Surrogate-model predictions

1. Ta3Al2C (110) (P4132)/VH2 (110) (Fm-3m) stack: ML-r2SCAN+rVV10 interfacial work of separation 3.12 J/m2
2. GeO2 (100) (P42/mnm)/YF3 (010) (Pnma) stack: ML-r2SCAN+rVV10 interfacial work of separation 0.37 J/m2
3. Rb2SnCl6 (111) (Fm-3m)/CdBr2 (0001) (P63mc) stack: ML-r2SCAN+rVV10 interfacial work of separation 0.23 J/m2
4. PdAs2 (100) (Pa-3)/Ti3SiC2 (10-12) (P63/mmc) stack: ML-r2SCAN+rVV10 interfacial work of separation 2 J/m2
5. PtAl (111) (P213)/WSe2 (0001) (P63/mmc) stack: ML-r2SCAN+rVV10 (remark: this method failed a lab check: work of separation) interfacial work of separation 0.91 J/m2
6. MgH2 (100) (P42/mnm)/BN (0001) (P63/mmc) stack: ML-r2SCAN+rVV10 interfacial work of separation 0.2 J/m2
7. VTc (110) (Pm-3m)/BN (0001) (P63/mmc) stack: ML-r2SCAN+rVV10 (remark: this method failed a lab check: work of separation) interfacial work of separation 0.46 J/m2
8. Pm-3m YZn(110) on R-3c AlF3(01-12): ML-r2SCAN+rVV10 (remark: this method failed a lab check: work of separation) interfacial work of separation 0.95 J/m2